Properties predicted by machine learning for known or invented materials.

| formula | symmetry | case | method | remark | result |
|---|---|---|---|---|---|
| monoclinic HfO2(10-1)/trigonal GeO2(10-11) stack | - | - | ML-r2SCAN+rVV10 | this method failed a lab check | work of separation (WoS) 2.25 J/m² |
| Na2Te2O7 | P21/c, no. 14 | - | ML-r2SCANh | without LO-TO splitting | ω_max(Γ) 873 1/cm |
| Ag3TaSe2S2 | Cmm2 | (010) surface, from the bulk band edges | ML-hybrid DFT (HSE06) | - | IP 5.46 eV |
| rubidium sodium palladium chloride RbNaPdCl4 | P-1, no. 2 | - | ML-DFT (r2SCAN) | - | average LTC at 300 K excluding isotope scattering, from r2SCAN Boltzmann transport calculations 0.59 W/m·K |